# A fitted model's guesses for real and hypothetical materials (not simulated directly)

We ran ML-DFT (r2SCAN) on Ni2RuAl3 (P4/mmm) and found that its bulk modulus is 191 GPa.
We ran ML-DFT (r2SCAN) on Ca$_{4}$MnFeTa$_{2}$O$_{12}$ (P4$_{2}$/mmc, no. 131) and found that its bulk modulus is 167 GPa.
We ran ML-r2SCAN+rVV10 on CsN$_{3}$(112) [I4/mcm] on Fe$_{2}$O$_{3}$(0001) [R$\bar{3}$c] (remark: this method failed a lab check) and found that its work of separation is 0.91 J/m².
We ran ML-DFT (r2SCAN) on a (10$\bar{1}$)-oriented surface of NiPdGe$_{2}$ (P2$_{1}$/m, no. 11) and found that its work function is 4.67 eV.
We ran ML-DFT (r2SCAN) on Zr$_{3}$CTaN (F$\bar{4}$3m, no. 216) and found that its plasma frequency is 2.66 eV.
We ran ML-r2SCAN+rVV10 on amorphous Sb46Ga35Ge19 oxide (remark: a learned potential made the glass) and found that its Young's modulus is 86 GPa.
When α-In$_{2}$Se$_{3}$ monolayer (tetrahedral In down)/Sn(100) is calculated with ML-r2SCAN+rVV10, the unrelaxed work of separation is 0.30 J/m².
When MgNi2Al3 (P4/mmm) is calculated with ML-DFT (r2SCAN), the shear modulus is 56 GPa.